Crystal & Space group & Functional & Result \\
\hline
W$_{3}$TiRb$_{2}$O$_{12}$ & C2 & ML-r²SCAN shifted to the HSE06 gap & birefringence at long wavelengths 0.10 \\
NbGaSe$_{2}$ & P$\bar{6}$m2 & ML-r²SCAN & interband ε2 (1 eV) 16 \\